Estimated by a model fitted to DFT

Calculations on a film of W(111) (Im3̄m) on Cr₂AlC(0001) (P6₃/mmc) with ML-estimated r²SCAN+rVV10 yield a work of separation of 4.99 J/m².
With ML-estimated r²SCAN+rVV10, we obtain for Bi(0001) on B-ended VB2(0001) (aluminium diboride structure) (remark: this method has passed no lab check, and failed one on pairs that react) a work of separation of 0.9 J/m².